Learned estimates of DFT results for possibly hypothetical materials (not simulated directly)

| Crystal | Symmetry | System | Functional | Remark | Result |
|---|---|---|---|---|---|
| ScIr2 on top of CdS(0001) | - | - | ML-r2SCAN | - | interfacial energy per unit area (γ_int) -0.31 J/m2 |
| Ag3PdF8 | R-3m | (11-23) surface | ML-r2SCAN | - | surface energy γ 0.40 J/m2 |
| SrCa2Ir(100) slab | Cmcm, orthorhombic | - | ML-r2SCAN | - | r²SCAN adsorption energy of F -3.06 eV |
| Zn(0001) bonded to LaOCl(001) (matlockite structure) | - | - | ML-r2SCAN+rVV10 with HSE06 band edges | - | Schottky barrier height for electrons 1.71 eV |
| Pb(111) on TiO2(110) (rutile structure) | - | - | ML-r2SCAN+rVV10 | this method failed a lab check | ideal work of separation 0.79 J/m2 |
| AlGeAs | Pmn21 | - | ML-r2SCAN | without LO-TO splitting | ω_max(Γ) 381 1/cm |
| a-Si0.6Sc0.4O1.8/Si3Ge gate stack | - | - | ML-r2SCAN with hybrid band edges | a learned potential made the glass; this method failed a lab check | conduction-edge offset (barrier for electrons) 2.60 eV |
| amorphous Si90Mg10 oxynitride with 50% N | - | - | ML-r2SCAN+rVV10 | a learned potential made the glass | density 2.77 g/cc |
| NbSi2(10-10) [P6_222]/KErTe2(10-14) [R-3m] junction | - | - | ML-r2SCAN+rVV10 | this method failed a lab check | ideal work of separation 1.17 J/m2 |
| silicon carbide (SiC) | P6_3mc, hexagonal | P-for-Si substitution | an ML model of the study of a defect (r2SCAN, against HSE06's band edges) | further charges may be stable | defect formation energy (DFE) with E_F at the center of the band gap, under defect-favoring growth conditions 0.05 eV |
| Na2InGaTe4 | I-4, tetragonal | - | ML-r2SCAN+rVV10 | - | formation energy -0.68 eV/atom |
| rhenium (Re) | P6_3/mmc, hexagonal | dilute Pd impurity | ML-r2SCAN | - | solution energy E_sol (elemental solute reference) 0.30 eV |